# Neural-network predictions for real and hypothetical materials (not first-principles results)

ML-RPBE run on TaTi (C2/m), (11-2) surface finished: adsorption energy of OH calculated with the RPBE functional = -1.9 eV
ML-HSE06+SOC run on In0.125Al0.375Ga0.5N–AlN heterointerface on GaN(10−10) (remark: this method failed a lab check) finished: barrier height for holes going from the first layer to the second layer = 0.5 eV
ML-r²SCAN run on Cu2Ti6Sr3Si2O20 (R32) finished: G = 45 GPa
ML-r²SCAN run on Au6TmGe4 (P-6m2), (10-13) surface finished: surface energy per unit area = 0.7 J m-2
ML-r²SCAN run on NbTiHf2 (P-3m1) finished: intrinsic resistivity at 300 K = 77 uOhm cm
ML-r²SCAN run on InAgTm2 (P4/mmm), neutral Tm-site vacancy (V_Tm), Tm-rich finished: energy of formation = 1.7 eV
ML-r2SCAN+U run on InFeZnO4 (P2/m) finished: hole effective mass = 2.6 m_0
ML-r²SCAN run on amorphous Si60Al40 oxynitride with 45% N (remark: a learned potential made the glass) finished: static k value = 8
ML-r2SCAN with HSE06 band edges run on dibarium germanate (P2_1/c), O-site vacancy (V_O) (remark: further charges may be stable) finished: E(1+/0) - E_VBM = 2.5 eV
an ML model of the study of a defect (r2SCAN, against HSE06's band edges) run on lead dibromide (Pca2_1), Se dopant on a Br site (Se_Br) (remark: further charges may be stable) finished: ΔH_f of the defect at E_F = E_VBM + E_g/2 in its most favorable growth limit = 0.3 eV
ML-r2SCAN+rVV10 run on amorphous Ta2O5-doped TiO2 (17.6 mol% Ta2O5) (remark: a learned potential made the glass) finished: E_form = -3.2 eV atom⁻¹
ML-r²SCAN run on HfTl6BiTe3Se (P4/nmm) finished: intrinsic resistivity at 300 K = 88 uOhm cm
ML-r2SCAN with HSE06 band edges run on BAs (001)/CaAl2 interface (remark: this method failed a lab check) finished: n-type SBH = 1.1 eV
ML-r²SCAN run on MnTi6Li2N8 (P4/mmm) finished: ΔE_f = -1.6 eV atom⁻¹
ML-r²SCAN run on La3AsNS (P1) finished: intrinsic resistivity at 300 K = 82 uOhm cm
ML-r²SCAN run on CaRuAl11 (C2/m) finished: ΔE_f = -0.2 eV atom⁻¹